an ML model of a dielectric-dependent hybrid + SOC predicts that SrHf0.25Ti0.75O3/CaTiO3 on CaTiO3(001) (remark: this method failed a lab check) has a barrier height for electrons going from SrHf0.25Ti0.75O3 to CaTiO3 of 0.20 eV.